Machine-learning estimates for materials that may not exist (not simulated directly):

Within ML-r²SCAN, a dilute W solute in Nb in Im-3m is found to have a heat of solution from its element of -0.05 eV.